Machine-learning estimates for materials that may not exist (not calculations):

ML-r2SCAN+rVV10 gives BaSbMnSe3 (space group P21/m) (remark: without LO-TO splitting) a top zone-centre optical mode of 225 cm-1.

ML-r²SCAN gives CdSb2WO9 (space group P312) (remark: without LO-TO splitting) a top zone-centre optical mode of 848 cm-1.

ML-r2SCAN+rVV10 predicts that Cs2TlAgBr6 (space group P-1) (remark: without LO-TO splitting) has a top zone-centre optical mode of 181 cm-1.

ML-r2SCAN+rVV10 predicts that Ga4HgTe6Se (space group C2/c) (remark: without LO-TO splitting) has a top zone-centre optical mode of 249 cm-1.

ML-r²SCAN gives Sr5Al6O14 (space group Cmc21) (remark: without LO-TO splitting) a top zone-centre optical mode of 893 cm-1.

ML-r2SCAN+U predicts that MnGe(BO3)2 (space group R-3) (remark: without LO-TO splitting) has a top zone-centre optical mode of 1256 cm-1.

ML-r2SCAN+rVV10 gives Rb2PbUO6 (space group Fm-3m) (remark: without LO-TO splitting) a top zone-centre optical mode of 734 cm-1.

ML-r2SCAN+rVV10 gives ScBiS3 (space group P21/m) (remark: without LO-TO splitting) a top zone-centre optical mode of 345 cm-1.

ML-r2SCAN+rVV10 gives Ta3Ti12Te32W (space group R-3m) (remark: without LO-TO splitting) a top zone-centre optical mode of 284 cm-1.

ML-r2SCAN+U predicts that TcCo2F8 (space group C2) (remark: without LO-TO splitting) has a top zone-centre optical mode of 615 cm-1.

ML-HSE06+D3 gives nickel dichloride (NiCl2) (space group R3m) (remark: without LO-TO splitting) a top zone-centre optical mode of 307 cm-1.

ML-r²SCAN predicts that ZnH4Al4O4 (space group C2/c) (remark: without LO-TO splitting) has a top zone-centre optical mode of 1919 cm-1.